Surrogate-model predictions

At the estimated HSE06 level, a vacancy of O next to interstitial Fe in HfO2 (space group Pca21) shows a complex binding energy (isolated defects minus complex) for V_O•• + Fe_i• -> (V_O–Fe_i)••• of 0.22 eV. At the estimated HSE06 level, the Ni-P pair (NiSi–PC) in β-silicon carbide shows a complex binding energy (isolated defects minus complex) for Ni_Si× + P_C• -> (Ni_Si–P_C)• of 0.57 eV. According to ML-HSE06, the S-Se pair (SO–SeO) in m-zirconia has a complex binding energy (isolated defects minus complex) for S_O′ + Se_O′ -> (S_O–Se_O)′′ of 0.48 eV.